| formula | space group | system | functional | remark | result |
|---|---|---|---|---|---|
| Hf2La2Pt6ReRh | Pmmn, No. 59 | (001) surface plane | ML-DFT (r2SCAN) | - | specific surface energy 1.32 J/m² |
| monolayer h-BN on In(101) | - | - | ML-r²SCAN+rVV10 | - | work per unit area to rigidly separate the interface 0.30 J/m² |
| C49-TiSi2/AlP (110) interface | - | - | ML-DFT (r2SCAN) | - | energy per unit interface area 1.20 J/m² |
| InO3Pr | Pnma, No. 62 | Bi substitutional on O | ML-r²SCAN with HSE06 band edges | further charges may be stable; 4f levels left out | (0/-) thermodynamic transition level above the valence band edge 3.05 eV |
| In0.5Ga0.5As/In0.4375Al0.5Ga0.0625As on In0.5625Al0.4375As(001) | - | - | ML-HSE06 with spin–orbit coupling | this method failed a lab check | band offset CBM(In0.4375Al0.5Ga0.0625As) − CBM(In0.5Ga0.5As) 0.49 eV |
| As2Co3K2La4Sb | P21/m, No. 11 | (012) surface plane | ML-DFT (r2SCAN) | - | work function Φ 2.63 eV |
| FePd2Ag | I-4c2 | (001) surface | ML-DFT (r2SCAN) | - | specific surface energy 1.39 J/m² |
| CuPd2Sc2 | C2/c, No. 15 | - | ML-DFT (r2SCAN) | - | free-carrier plasma frequency 2.98 eV |
| P4/mbm V3B2(201) on P-4m2 InGaAs2(100) [zincblende (110)] | - | - | ML-r²SCAN+rVV10 with HSE06 band edges | this method failed a lab check | E_c − E_F at the interface -0.19 eV |
| In0.875Ga0.125As/AlAs0.5Sb0.5 on InP(001) | - | - | ML-HSE06 with spin–orbit coupling | this method failed a lab check | band offset CBM(AlAs0.5Sb0.5) − CBM(In0.875Ga0.125As) 1.05 eV |
| GaGe8SiTi2V10 | Cmmm, No. 65 | - | ML-DFT (r2SCAN) | - | K_0 164 GPa |
| Cu(001) on ZrSi(210) (FeB structure) | - | - | ML-r²SCAN+rVV10 | this method failed a lab check | W_sep 2.99 J/m² |
| CaO3Ru | P-1, No. 2 | (001) surface plane, from the bulk band edges | ML-hybrid DFT (HSE06) | - | valence band maximum below the vacuum level 5.09 eV |
| AsS2Sc3 | P-3m1, No. 164 | - | ML-hybrid DFT (HSE06) | - | predicted band-gap energy 0.00 eV |
| Pm-3m CsAu (110)/R-3m Ba3P2O8 (0001) interface | - | - | ML-r²SCAN+rVV10 with HSE06 band edges | - | band offset VBM(CsAu) − VBM(Ba3P2O8) 2.85 eV |
| amorphous Si76Sr12Ni12 oxide | - | - | ML-r²SCAN+rVV10 | a learned potential made the glass | E_form -2.94 eV/atom |
| β-Al1.5In0.25Ga0.25O3/β-Al1.25In0.5Ga0.25O3 on β-AlIn0.25Ga0.75O3(−201) | - | - | an ML model of a dielectric-dependent hybrid with spin–orbit coupling | this method failed a lab check | band offset VBM(β-Al1.5In0.25Ga0.25O3) − VBM(β-Al1.25In0.5Ga0.25O3) -0.32 eV |
| R3m MoS2(0001) on Fd-3m Ge(100) | - | - | ML-r²SCAN+rVV10 | this method failed a lab check | W_sep 0.45 J/m² |
| bilayer SnI2 | - | - | ML-r²SCAN+rVV10 | this method failed a lab check | work of separation W_sep 0.186 J/m² |
| amorphous Ge18Si12Te70 | - | - | ML-hybrid DFT (HSE06) | a learned potential made the glass | predicted energy gap excluding band tails 1.37 eV |
| La2Mg3Ge3O12 | I41/acd | - | ML-DFT (r2SCAN) | - | ΔH_f -2.74 eV/atom |
| Ca2O10RbRe2Tl | P4/nmm, No. 129 | (101) surface plane | ML-r²SCAN+U | - | specific surface energy 0.28 J/m² |
| Y3Pb5 | Cmmm | (110) surface | ML-DFT (r2SCAN) | - | specific surface energy 0.66 J/m² |
| HfO8Si3 | Immm, No. 71 | Hf–Si antisite pair, charge: 0 | ML-DFT (r2SCAN) | - | swap energy ΔE_swap for two nearby atoms 1.00 eV |